Values estimated by a neural network for possibly hypothetical materials (not calculations):

Cu₁₃Pt₂ [#2] by ML-r2SCAN meta-GGA => ρλ along the worst axis 12.3 ×10⁻¹⁶ Ω m²
Co₂TiGe₂ [#139] by ML-r2SCAN meta-GGA => Young's modulus E 154 GPa
Zr₅Ga₃Ca₂ [#72] by ML-r2SCAN meta-GGA => minimum principal-axis bare plasma energy ħω_p,min 1.50 eV
Bi2MgTeO6 [R3] by ML-r2SCAN+U => highest zone-centre LO frequency 658 cm^-1
PtCu2Au5 [Pbam] by ML-r2SCAN meta-GGA => interband imaginary permittivity ε″ at 1.25 eV 19.8
Au₄Pt₄Pd₆Cu₇Sc₉ [#107] by ML-r2SCAN meta-GGA => maximum plasma frequency 3.96 eV
Ba6Ni2Si [Fmmm] by ML-r2SCAN+rVV10 => Im(ε) at 633 nm 11.4
MoB(110)/Ta(110) interface by ML-r2SCAN+rVV10 (remark: this method failed a lab check) => Young–Dupré contact angle 46 °
Al₃Pt₂Y [#164] by ML-r2SCAN meta-GGA => mean atomic volume 17.9 Å³ per atom
Ta₂CP [#38] by ML-r2SCAN meta-GGA => maximum plasma frequency 6.26 eV
Tl₅Zr₂Ge₃SbTe₁₁ [#3] by ML-r2SCAN+rVV10 => Poisson's ratio ν 0.270
Ta₂ScLu₆N₃ [#11], neutral N vacancy (VN) by ML-r2SCAN meta-GGA => vacancy-induced change in total magnetic moment 0.005 μ_B